Machine-learning estimates, not calculations

| crystal | method | remark | work of separation W_sep [J/m^2] |
|---|---|---|---|
| cubic YbHg(100)/silica(001) [P4_12_12] | ML-estimated r2SCAN+rVV10 | this method failed a lab check: work of separation | 2.9 |
| tetragonal iron platinum (001)/CsCl-type PrCd(111) | ML-estimated r2SCAN+rVV10 | - | 3.8 |
| orthorhombic AlInN2(100) [wurtzite (11-20)]/tetragonal hafnium oxide (001) | ML-estimated r2SCAN+rVV10 | - | 2.1 |
| tetragonal dizirconium silicide (101)/tetragonal Ta2Se(001) | ML-estimated r2SCAN+rVV10 | - | 1.3 |
| cubic lutetium monosulfide (100)/cubic iridium(100) | ML-estimated r2SCAN+rVV10 | - | 3.9 |
| P-3m1 MgCl2(0001) on I-42d CuBSe2(110) | ML-estimated r2SCAN+rVV10 | - | 0.2 |
| P4/mmm NbRu(101) on P-6m2 ZrTe(10-10) | ML-estimated r2SCAN+rVV10 | - | 2 |
| P63/mmc AuSn(0001) on Fm-3m Ni(111) | ML-estimated r2SCAN+rVV10 | - | 2.8 |